junction between AlAs$_{1-x}$P$_{x}$ (x = 0.125) and zinc sulfide on In$_{0.25}$Al$_{0.75}$As(001) | ML-HSE06 + SOC (remark: this method failed a lab check) | valence band offset of AlAs$_{0.875}$P$_{0.125}$ with respect to ZnS 0.78 eV
In0.1875Ga0.8125P/GaAs0.875P0.125 on InP(001) | ML-HSE06 + SOC (remark: this method failed a lab check) | valence band offset of In$_{0.1875}$Ga$_{0.8125}$P with respect to GaAs$_{0.875}$P$_{0.125}$ -0.26 eV